| formula | functional | remark | Schottky barrier height for electrons [eV] |
|---|---|---|---|
| TiS3(001) (P2_1/m) with a CuTe(001) (Pmmn) overlayer | ML-r2SCAN+rVV10 with HSE06 band edges | this method failed a lab check | 0.3 |
| P-6m2 MoP(10-10) on R-3m Ba2PCl(0001) | ML-r2SCAN+rVV10 with HSE06 band edges | this method failed a lab check | 1.5 |
| Mg4Nb2O9(0001) (P-3c1) with a TmIn3(111) (Pm-3m) overlayer | ML-r2SCAN+rVV10 with HSE06 band edges | this method failed a lab check; 4f levels left out | 0.9 |
| CdSe(110) (F-43m) with a ScPt(110) (Pm-3m) overlayer | ML-r2SCAN+rVV10 with HSE06 band edges | this method failed a lab check | -0.3 |